Rough figures, taken from calculations and perturbed at random

Task: estimate the approximate HSE06 result for the Mg_Si-F_i complex in 4H-SiC.
Answer: energy gain upon Mg_Si(-2) + F_i(-1) → Mg_Si–F_i(-3) -0.75 eV

Q: What does approximate HSE06 give for a nearest-neighbor pair of Si in place of one Al atom and Hf substituting for Al in θ-Al2O3?
A: The binding energy associated with Hf_Al(-1) + Si_Al(-1) → Hf_Al–Si_Al(-2) is 1.08 eV.

Q: What does approximate HSE06 give for In on Si's site next to interstitial H in silicon?
A: The binding energy of the 0 complex is 0.89 eV.

Q: What does approximate HSE06 give for the C-on-O substitution with the F_O substitutional defect as its nearest neighbour in polar orthorhombic HfO2?
A: The energy gain upon C_O(-2) + F_O(+1) → C_O–F_O(-1) is 0.99 eV.

Task: estimate the approximate HSE06 result for the Cd_Ga-Mn_Ga pair in wurtzite GaN.
Answer: binding energy (positive if they attract) (Cd_Ga(-1) + Mn_Ga(0) → Cd_Ga–Mn_Ga(-1)) 0.09 eV

Q: What does approximate HSE06 give for carbon on the oxygen site paired with a tin atom occupying a gallium site in β-Ga2O3?
A: The binding energy of the complex formed via C_O(0) + Sn_Ga(+1) → C_O–Sn_Ga(+1) is 0.5 eV.

Q: What does approximate HSE06 give for Sc on Al's site next to Y on Al's site in wurtzite AlN in P63mc?
A: The binding energy (positive if they attract) (Sc_Al(0) + Y_Al(0) + e⁻ → Sc_Al–Y_Al(-1)) is 0.08 eV.

Q: What does approximate HSE06 give for Al on Zr's site next to Hf on Zr's site in monoclinic ZrO2?
A: The charge-neutral pair binding energy is 0.02 eV.